formula	space group	case	theory	remark	result
tetragonal Ti2GaSi	P4/mbm	-	ML-r2SCAN	-	bulk modulus 136 GPa
InxGa1−xP (x = 0.4375)/Al0.25Ga0.75As0.25P0.75 heterojunction, (001) orientation, at the in-plane lattice constant of GaAs	-	-	ML-HSE06 + SOC	this method failed a lab check	hole barrier from the first layer into the second -0.1 eV
SiO2(110) [I-42d] on top of cubic PtP2(100)	-	-	ML-r²SCAN+rVV10 with HSE06 band edges	-	valence offset (film less substrate) -3.6 eV
tetragonal ordered Mg2Cd0.25Zn0.75SrS4	I-4m2	-	ML-r²SCANh	-	estimated band gap 3.7 eV
amorphous Si85Al15 oxynitride with 45% N	-	-	ML-r²SCAN+rVV10	a learned potential made the glass	formation energy -2.0 eV/atom
HgMoSe2	P-6m2	neutral Se vacancy, Se-rich	ML-r²SCAN+rVV10	-	formation energy 3.0 eV
orthorhombic Ba2P2Se5	Pmc21	-	ML-HSE06	-	estimated band gap 1.7 eV
a-Al2O3 covered by Al3Re	-	-	ML-r2SCAN	a learned potential made the glass	unrelaxed work of separation 1.7 J/m²
amorphous Zr0.48Ti0.45Ta0.07O2.04	-	-	ML-r²SCAN+rVV10	a learned potential made the glass	density 5.1 g/cm³
amorphous Ta0.43Mg0.31Si0.18Ti0.08O1.91	-	-	an ML model of a learned potential	-	density 5.2 g/cm³
Al4SiC4	P63mc	Al vacancy, in the growth that favours it most	ML-r²SCAN with HSE06 band edges	further charges may be stable	formation energy with Fermi level in mid gap 3.1 eV
tetragonal ScIn2Sb2	I4/mmm	-	ML-r2SCAN	-	phonon-limited resistivity at 300 K 33 μΩ cm